Sr₆Y₃Ga₃Co₁₁NiO₃₃ (space group P-1) / ML-HSE06 / predicted bandgap energy: 1.93 eV
Mg₃Fe₉O₁₆ (space group P2) / ML-r²SCAN+U / formation energy from the elements: -1.97 eV atom⁻¹
CuAgB₄ (space group P-62c) / ML-r²SCAN, quasi-harmonic to first order / αV/3 at 300 K (r2SCAN): 10.4 10⁻⁶/K
CdS(0001) covered by VPd₂ / ML-r2SCAN / interface energy E_int: 0.54 J/m²
PtTa on amorphous ZrO2 with 2 O/nm² between them / ML-r2SCAN (remark: a learned potential made the glass; this method failed a lab check) / Φm,eff: 4.15 eV
Sr₃Ca₇Ga₁₈Rh₃ (space group P4/mmm) / ML-r2SCAN / plasma frequency: 2.66 eV
ordered HfSn₀.₅Ge₀.₅S₃ (space group P-1), (011) slab / ML-r²SCAN+rVV10 / E_vac − E_VBM: 5.43 eV
BiAlIrO₆ (space group P-31c), at 300 kelvin / ML-r2SCAN / lattice contribution to thermal conductivity in the isotopically pure limit: 4.0 W/mK